Rough figures, taken from calculations and perturbed at random

approximate HSE06 gives the first-neighbour pair formed by a vacant W site and Mo substituting for W in 2H-WSe2 a binding energy (positive if they attract) (between neutral defects) of 0.31 eV.
approximate HSE06 gives a nearest-neighbor pair of Si on the Hf site and La on the Hf site in hafnon, HfSiO4 a location of ε(0/-1) above the valence band edge of 1.09 eV.
approximate HSE06 gives the nearest-neighbour pair of one La atom in place of a host Zr atom and interstitial H in HfZrO4 (Pc) (an ordered alloy) a binding energy, neutral complex from neutral partners of 3.87 eV.
approximate HSE06 gives Al on Zn's site next to interstitial O in crystalline InGaZnO4, with Ga and Zn ordered in rows a transition level below conduction band (+1/-1) of 1.24 eV.
approximate r2SCAN predicts that migration of interstitial potassium in Cu2O (Pn-3m) (cuprite, charge +1) has a migration energy (in all three dimensions) of 0.47 eV.
approximate HSE06 predicts that a Mg atom occupying a Hf site in monoclinic HfO2 has a 0/-2 level relative to the VBM of 1.26 eV.
approximate HSE06 predicts that the N_C-O_i complex in 4H-SiC has a neutral complex dissociation energy of 0.94 eV.
approximate HSE06 predicts that the Ge vacancy in the first coordination shell of substitutional Hf on the Ge site in α-quartz GeO2 (remark: v_Ge can rearrange into a lower defect) has a binding energy (positive if they attract) (Hf_Ge(0) + v_Ge(0) → Hf_Ge–v_Ge(0)) of 2.38 eV.